Surrogate-model predictions

compound & functional & remark & interfacial work of separation [J m⁻²] \\
\hline
LaNi$_{2}$(111) [Fd$\bar{3}$m]/HfGe$_{2}$(010) [Cmcm] stack & ML-r2SCAN+rVV10 & - & 2.72 \\
TmIn$_{3}$(110) [Pm$\bar{3}$m]/BiS$_{2}$(110) [C2/m] stack & ML-r2SCAN+rVV10 & this method failed a lab check: work of separation & 1.65 \\
Fm-3m Cs2GeF6(111) on P63/mmc MoTe2(0001) & ML-r2SCAN+rVV10 & - & 0.2 \\
V-terminated V$_{3}$Si(001) (A15 type) covered by Ni(111) & ML-r2SCAN+rVV10 & this method has passed no lab check, and failed one on pairs that react & 4.31 \\
Mg(0001) on MgO(110) (rock salt structure) & ML-r2SCAN+rVV10 & this method failed a lab check: a work of adhesion's change between two substrates & 1.49 \\
Cr$_{5}$B$_{3}$(001) [I4/mcm]/ScS(100) [Fm$\bar{3}$m] stack & ML-r2SCAN+rVV10 & - & 3.1 \\
Mo$_{5}$Si$_{3}$(110) [I4/mcm]/Nb$_{3}$Se$_{4}$(10$\bar{1}$0) [P6$_{3}$/m] stack & ML-r2SCAN+rVV10 & - & 1.92 \\
CdS(0001)A [P6$_{3}$mc]/InP(111)A [F$\bar{4}$3m] stack & ML-r2SCAN+rVV10 & - & 0.84 \\
MgCu$_{2}$(100) [Fd$\bar{3}$m]/NiMnSb(111) [F$\bar{4}$3m] stack & ML-r2SCAN+rVV10 & - & 2.79 \\
FeSe$_{2}$(010) [Pnnm]/GeO$_{2}$(01$\bar{1}$1) [P3$_{1}$21] stack & ML-r2SCAN+rVV10 & - & 1.18 \\
P63mc ZnS(10-10) [4H polytype] on Fm-3m PbS(111) & ML-r2SCAN+rVV10 & - & 0.33 \\
Cmmm BiTi8O7(010) on Pnma SrCaGe(101) & ML-r2SCAN+rVV10 & this method failed a lab check: work of separation & 1.17 \\
LiF(100) [Fm$\bar{3}$m]/Li$_{3}$Sb(100) [Fm$\bar{3}$m] stack & ML-r2SCAN+rVV10 & - & 0.46 \\
Th(100) [Fm$\bar{3}$m]/DyH$_{2}$(111) [Fm$\bar{3}$m] stack & ML-r2SCAN+rVV10 & - & 1.61 \\
CuAl$_{2}$(101) [I4/mcm]/CrB(111) [Cmcm] stack & ML-r2SCAN+rVV10 & - & 3.07 \\
Fe(100) [Im$\bar{3}$m]/AlN(10$\bar{1}$0) [P6$_{3}$mc] stack & ML-r2SCAN+rVV10 & this method failed a lab check: work of separation & 2.08 \\
NdB$_{6}$(111) [Pm$\bar{3}$m]/HoHg(111) [Pm$\bar{3}$m] stack & ML-r2SCAN+rVV10 & - & 2.03 \\
PdTe(10$\bar{1}$0) [P6$_{3}$/mmc]/LaCuO$_{3}$(01$\bar{1}$2) [R$\bar{3}$c] stack & ML-r2SCAN+rVV10 & - & 1.29 \\
YF$_{3}$(001) (β-YF3 type) covered by Cu(111) & ML-r2SCAN+rVV10 & this method failed a lab check: a work of adhesion's change between two substrates & 0.66 \\
P6/mmm NbB2(10-11) on P4/nmm Ta2Se(001) & ML-r2SCAN+rVV10 & - & 0.67 \\
Ti$_{4}$O$_{5}$(101) [I4/m]/NaHF$_{2}$(01$\bar{1}$2) [R$\bar{3}$m] stack & ML-r2SCAN+rVV10 & this method failed a lab check: work of separation & 1.14 \\
I41/amd YSi2(101) on P2/c GdTaO4(001) & ML-r2SCAN+rVV10 & this method failed a lab check: work of separation & 1.14 \\
Bi(01$\bar{1}$2) [R$\bar{3}$m]/Pb(100) [Fm$\bar{3}$m] stack & ML-r2SCAN+rVV10 & - & 0.77 \\
K(110) on SrO-ended SrTiO3(001) (cubic perovskite structure) & ML-r2SCAN+rVV10 & this method failed a lab check: a work of adhesion's change between two substrates & 0.25 \\